- Ti5NbZnGa3 in P4/mmm: ML-DFT-r2SCAN formation energy -0.38 eV per atom
- garnet-type Ca₃Zn₃Te₂O₁₂, N_O center: ML-r2SCAN with HSE06 band edges (remark: further charges may be stable) transition level above valence band (0/-1) 2.68 eV